formula & space group & theory & shear-wave speed c$_{s}$ [km/s] \\
\hline
tetragonal Ti$_{5}$Co$_{4}$Pd & P4/mmm & ML-DFT-r2SCAN & 3.15 \\
orthorhombic ordered CuSe$_{0.75}$S$_{0.25}$ & Cmce & ML-r2SCAN+rVV10 & 1.65 \\
Lu2Ge2O7 & P41212 & ML-DFT-r2SCAN & 3.02 \\
tetragonal Mg$_{5}$Sc$_{8}$Ag$_{2}$Sn$_{2}$ & P4/mmm & ML-DFT-r2SCAN & 2.88 \\
Zr5Pb3Ra & P63/mcm & ML-DFT-r2SCAN & 2.19 \\
hexagonal ScRhTl & P$\bar{6}$2m & ML-DFT-r2SCAN & 1.75 \\
tetragonal WPdMg & P4/nmm & ML-DFT-r2SCAN & 2.48 \\
monoclinic Ba$_{2}$CaCuBi$_{2}$F$_{14}$ & C2/c & ML-r2SCAN+U & 2.06 \\